ML-DFT (r2SCAN) gives K2Zr(NbO4)2 in P-3 a valence-band hole effective mass of 10.1 m₀.

ML-DD-RSH-CAM gives F on Te's site in Al2Te5 in C2/m (remark: further charges may be stable) a (+/0) thermodynamic transition level above the valence band edge of 0.83 eV.

ML-DFT (r2SCAN) predicts that Al2 Be1 O8 Si2 in No. 142 has an ε∞ (r2SCAN) of 2.95.

ML-DFT (r2SCAN) predicts that Ba1 Gd2 O5 Pt1 in No. 127 (remark: without LO-TO splitting) has a top zone-centre optical mode of 730 cm⁻¹.

ML-hybrid DFT (HSE06) gives Na2(BH4)Br in P-3m1 an estimated band-gap energy of 6.51 eV.

ML-DFT (r2SCAN) gives the (001) Ag1 Ca1 La2 surface in No. 71 a γ_surf of 0.70 J/m2.

ML-DFT (r2SCAN) predicts that Ca1 Ge1 Pd3 in No. 99 has a shear modulus G of 36.7 GPa.

ML-r2SCAN+rVV10 with HSE06 band edges gives substitutional lithium on the zinc site in Cd8 Re1 Te12 Zn3 in No. 1 (remark: further charges may be stable) an acceptor ionization energy (0/-) of 0.12 eV.

ML-r2SCAN+rVV10 predicts that a-Zr16Hf12.7Nb3.9O67.3 (remark: a learned potential made the glass) has a formation energy per atom (E_form) of -3.57 eV per atom.

ML-r2SCAN with HSE06 band edges predicts that the Hf5Si3/Si(111) contact, with As segregated at the interface (remark: this method failed a lab check) has a Schottky barrier height for electrons of 0.40 eV.

ML-DFT (r2SCAN) gives Er1 Pb1 Pt1 in No. 186 a formation enthalpy of -0.91 eV per atom.

ML-DFT (r2SCAN) predicts that the (100) Al2 Er2 Li2 O10 Se1 surface in No. 14 (remark: 4f levels left out) has a valence band maximum below the vacuum level of 6.21 eV.